Estimates from a network trained on simulations for known or invented materials.

When the (111) surface of Al5BiP4 [Pmm2] is calculated with ML-PBEsol, the work function Φ is 4.59 eV.

We ran ML-r2SCAN on the (11-22) surface of BaHg2 [P6/mmm] and found that its surface energy γ is 0.48 J/m2.

When Pd2Cr2Ta6Hf [No. 194] is calculated with ML-r2SCAN, the modulus of rigidity is 79 GPa.

We ran ML-r2SCAN on Bi6Ca4O13 [No. 38] and found that its static ε_r is 27.8.

When ZrRu(110) grown on AlGaAs2(100) [zincblende (110)] is calculated with ML-r2SCAN+rVV10 (remark: this method failed a lab check), the work of separation per unit area is 2.65 J/m2.

When amorphous C64Zr31N5 at 1.739 g/cm³ is calculated with ML-r2SCAN+rVV10 (remark: a learned potential made the glass), the per-atom formation energy is -0.17 eV atom⁻¹.

We ran ML-r2SCAN on the (100) facet of SnAg2Li [No. 225] and found that its work function Φ is 3.92 eV.

When β-Al1.5In0.5O3/β-Al0.5In0.5GaO3 on β-Ga2O3(010) is calculated with an ML model of a dielectric-dependent hybrid + SOC (remark: this method failed a lab check), the valence band offset E_v(first layer) − E_v(second layer) is -0.44 eV.

When the a-HfO2–crystalline V3Zr interface is calculated with ML-r2SCAN (remark: a learned potential made the glass), the work of separation with slabs frozen at the interface geometry is 3.92 J/m2.

When I4/mmm SrO2(001) on P-6m2 GaSe(0001) is calculated with ML-r2SCAN+rVV10 with HSE06 band edges, the valence band offset E_v(film) − E_v(substrate) is -0.62 eV.

When the GaN(0001)/Sr5Si3 interface is calculated with ML-r2SCAN, the interface energy is 0.96 J/m2.

When Co2Ni4Zn [C2/m] is calculated with ML-r2SCAN, the incompressibility is 200 GPa.